Rough figures, taken from calculations and perturbed at random

Task: estimate the approximate HSE06 result for F on O's site next to Sc on Zr's site in monoclinic ZrO2.
Answer: thermodynamic +1/0 level above the valence band 0.23 eV

Q: What does approximate HSE06 give for C on the N site paired with a vacancy on the N site in bulk hexagonal BN (remark: C_N–v_N(0) has rearranged away from the named sites; C_N–v_N(-1) has rearranged away from the named sites)?
A: The ε(0/-1) above the valence band maximum is 4.57 eV.

Task: estimate the approximate HSE06 result for F on O's site next to La on Hf's site in HfO2 [Pca21].
Answer: 0/-2 level, VBM-referenced 5.41 eV

Q: What does approximate HSE06 give for a complex of the C-on-Al substitution and the Al vacancy at nearest-neighbour separation in α-Al2O3 (remark: C_Al–v_Al(-5) may not be converged; the host may rearrange around C_Al–v_Al(-7); C_Al–v_Al(-7) may not be converged)?
A: The E(-5/-7) − E_VBM is 7.85 eV.

Q: What does approximate HSE06 give for the nearest-neighbour configuration of Cd occupying one Ga site and an empty Ga lattice site in zinc-blende GaP (remark: Cd_Ga–v_Ga can rearrange into a lower defect)?
A: The transition level for -2/-3 relative to the VBM is 1.21 eV.

Task: estimate the approximate HSE06 result for F on O's site next to Sb on Ge's site in rutile GeO2.
Answer: transition level above valence band (+2/0) 3.16 eV

Q: What does approximate HSE06 give for C on N's site next to a vacancy of Al in wurtzite AlN [P63mc] (remark: C_N–v_Al(+5) can rearrange into a lower defect; C_N–v_Al(+5) may not be converged; C_N–v_Al(+4) can rearrange into a lower defect; C_N–v_Al(+4) may not be converged; C_N–v_Al can rearrange into a lower defect)?
A: The transition level for +5/+4 relative to the VBM is 0.24 eV.

Task: estimate the approximate HSE06 result for the Ca_Y-H_i pair in bixbyite Y2O3.
Answer: +1/0 ionization level above the VBM 0.47 eV